Estimates for ideal, clean interfaces

{"compound": "orthorhombic YAlO3 (100) covered by face-centered cubic Ag (111)", "method": "ML-r2SCAN+rVV10", "remark": "this method failed a lab check: work of separation", "work of separation W_sep [J/m^2]": 0.93}
{"compound": "SiO2 (101) [I-42d] covered by cubic PdCu3 (100)", "method": "ML-r2SCAN+rVV10", "remark": "this method failed a lab check: work of separation", "work of separation W_sep [J/m^2]": 1.98}